Calculated results with some random noise added

When the Cd_Ga-Li_Ga pair in wurtzite GaN in P63mc is calculated with approximate HSE06 (remark: the host may rearrange around Cd_Ga–Li_Ga(+1); the host may rearrange around Cd_Ga–Li_Ga(0)), the thermodynamic +1/0 level above the valence band is 0.16 eV.

When the 1NN complex of Mg substituting for Hf with H at an interstitial site in HfZrO4 in Pc (an ordered alloy) is calculated with approximate HSE06, the binding energy when E_F lies at mid-gap is 1.02 eV.

When the Lu_Hf-F_i complex in monoclinic HfO2 is calculated with approximate HSE06 (remark: the host may rearrange around Lu_Hf–F_i(-1); Lu_Hf–F_i can rearrange into a lower defect), the -1/-2 level, VBM-referenced is 1.75 eV.